Surrogate-model predictions

{"compound": "pyrite-type palladium diarsenide (110) covered by hexagonal hafnium diboride (10-11)", "method": "ML-estimated r2SCAN+rVV10", "ideal work of separation (W_sep) [J m⁻²]": 2.4}
{"compound": "monoclinic vanadium pentoxide (001) covered by 1T-PtTe2(0001)", "method": "ML-estimated r2SCAN+rVV10", "remark": "this method failed a lab check: work of separation", "ideal work of separation (W_sep) [J m⁻²]": 0.4}
{"compound": "orthorhombic Pt3Ge2(100) covered by cubic lanthanum monotelluride (100)", "method": "ML-estimated r2SCAN+rVV10", "ideal work of separation (W_sep) [J m⁻²]": 2.3}
{"compound": "cubic calcium fluoride (110) covered by hexagonal Hf5Ge3(10-10)", "method": "ML-estimated r2SCAN+rVV10", "remark": "this method failed a lab check: work of separation", "ideal work of separation (W_sep) [J m⁻²]": 1.3}